Estimates from a network trained on simulations for possibly hypothetical materials (not simulated directly)

| Crystal | Symmetry | Case | Method | Unrelaxed formation energy [eV] |
|---|---|---|---|---|
| tetragonal Ti2SP | P4/mmm, no. 123 | neutral V_{P} defect, P-rich | ML-r2SCAN | 2.79 |
| orthorhombic Yb3U4SnPo16 | Pmma, no. 51 | neutral V_{Po} defect, Po-rich | ML-r2SCAN | 1.13 |
| tetragonal Sr6Mn3Ge2Pt3C | P4mm, no. 99 | neutral V_{Mn} defect, Mn-rich | ML-r2SCAN | 1.82 |
| La5Bi2Ge | Pbam | neutral Bi vacancy, Bi-rich | ML-r2SCAN | 4.01 |
| rhombohedral CsSbTeSe | R3m, no. 160 | neutral V_{Se} defect, Se-rich | ML-r2SCAN+rVV10 | 2.65 |
| tetragonal ordered ZrSi0.25Sn0.75 | P4/nmm, no. 129 | neutral V_{Zr} defect, Zr-rich | ML-r2SCAN | 2.70 |
| Cu6IrPt3Au2 | P-6m2 | neutral Pt vacancy, Pt-rich | ML-r2SCAN | 1.64 |
| tetragonal La2Si3Ag5Ge4As2 | I4/mmm, no. 139 | neutral V_{Ag} defect, Ag-rich | ML-r2SCAN | 0.59 |
| tetragonal TiPt5Sb | P4/mmm, no. 123 | neutral V_{Sb} defect, Sb-rich | ML-r2SCAN | 1.49 |
| cubic Ce4Si3 | I-43d, no. 220 | neutral V_{Si} defect, Si-rich | ML-r2SCAN | 2.82 |
| tetragonal SrMg6Ge2 | P4/mmm, no. 123 | neutral V_{Ge} defect, Ge-rich | ML-r2SCAN | 2.11 |
| RuGeV3O11 | R-3c | neutral Ge vacancy, Ge-rich | ML-r2SCAN | 10.1 |
| cubic VCu3 | Pm-3m, no. 221 | neutral v_{V} defect, V-rich | ML-r2SCAN | 1.66 |
| LaReGe3 | Pm-3n | neutral La vacancy, La-rich | ML-r2SCAN | 4.29 |
| orthorhombic HgBe3O4 | Immm, no. 71 | neutral V_{Be} defect, Be-rich | ML-r2SCAN | 9.4 |
| HfCdB | R-3m | neutral Cd vacancy, Cd-rich | ML-r2SCAN | 1.11 |
| cubic Ca4AgIn12 | Im-3m, no. 229 | neutral V_{In} defect, In-rich | ML-r2SCAN | 0.74 |
| cubic V3Na | Pm-3n, no. 223 | neutral v_{Na} defect, Na-rich | ML-r2SCAN | 1.20 |
| orthorhombic LaPd5Sb2 | Immm, no. 71 | neutral V_{La} defect, La-rich | ML-r2SCAN | 4.50 |
| hexagonal Zr5Pd3 | P63/mcm, no. 193 | neutral V_{Zr} defect, Zr-rich | ML-r2SCAN | 2.44 |
| orthorhombic NaPO2F2 | Pnma, no. 62 | neutral V_{O} defect, O-rich | ML-r2SCAN | 4.34 |
| tetragonal Mn2RuGa3 | P4/mmm, no. 123 | neutral V_{Ru} defect, Ru-rich | ML-r2SCAN | 0.92 |
| tetragonal ordered Ba0.5Sr0.5TiO3 | P4/mmm, no. 123 | neutral V_{Sr} defect, Sr-rich | ML-r2SCAN | 10.4 |
| orthorhombic Hf3N2 | Pnma, no. 62 | neutral V_{N} defect, N-rich | ML-r2SCAN | 4.14 |
| trigonal PdZrTeO6 | P-31c, no. 163 | neutral V_{O} defect, O-rich | ML-r2SCAN | 3.46 |
| YCrIrAl2 | I-4m2 | neutral Cr vacancy, Cr-rich | ML-r2SCAN | 1.54 |
| rhombohedral Gd3Co10O17 | R-3m, no. 166 | neutral V_{O} defect, O-rich | ML-r2SCAN+U | 4.16 |
| orthorhombic ScSnGa2 | Cmcm, no. 63 | neutral V_{Sc} defect, Sc-rich | ML-r2SCAN | 2.55 |
| Bi3SbS6 | P21/m | neutral S vacancy, S-rich | ML-r2SCAN+rVV10 | 1.97 |
| Nb2Al6Zn16Mo | Pbam | neutral Zn vacancy, Zn-rich | ML-r2SCAN | 0.98 |
| cubic Pr6Zn23P | Fm-3m, no. 225 | neutral V_{Zn} defect, Zn-rich | ML-r2SCAN | 0.98 |
| tetragonal ordered CdTe0.5S0.5 | I-42d, no. 122 | neutral V_{Te} defect, Te-rich | ML-r2SCAN+rVV10 | 3.64 |